Neither calculated nor measured, every value below is a machine-learned model's estimate of what the named method would find. Some random noise has been added.

Modelling V_N-Cr_i in aluminum nitride (AlN) with ML-HSE06 hybrid DFT, one finds that the binding energy E_b (neutral pair from neutral constituents, energy released on pairing) is 3.1 eV.
The predicted binding energy (isolated defects minus complex) for neutral defects for substitutional gold on the zinc site paired with substitutional hafnium on the indium site in InGaZnO4 (P2/m, atomically ordered alloy), using ML-HSE06 hybrid DFT, is about 2.0 eV.
In this work, the E$_{b}$ for neutral defects (positive means attraction) for the vacancy-Ga pair (V$_{\mathrm{B}}$–Ga$_{\mathrm{B}}$) in c-BN at the ML-HSE06 hybrid DFT level is about 1.9 eV.
When F on S's site next to H on S's site in zinc-blende ZnS (F-43m) is treated with ML-HSE06 hybrid DFT, the binding energy (positive if they attract) (between neutral defects) is 1.6 eV.
Evaluating the pair binding energy (neutral pair from neutral constituents, positive if bound) for a defect pair of a Si-on-Te substitution and an Y-on-Cd substitution (SiTe–YCd) in zinc-blende CdTe (No. 216) with ML-HSE06 hybrid DFT gives about 1.0 eV.
The ML-HSE06 hybrid DFT binding energy (positive if they attract) (between neutral defects) for Te_C-As_C in 4H-SiC is 0.3 eV.
With ML-HSE06 hybrid DFT, the binding energy E_b (neutral defects, positive = bound) for Al on Hf's site next to interstitial Ag in HfZrO4 (Pc, an ordered alloy) is 5.58 eV.
For the binding energy (positive if they attract) (between neutral defects) for the (Co$_{i}$–Ta$_{Cu}$) defect complex in cuprite Cu$_2$O, the ML-HSE06 hybrid DFT value is about 2.09 eV.
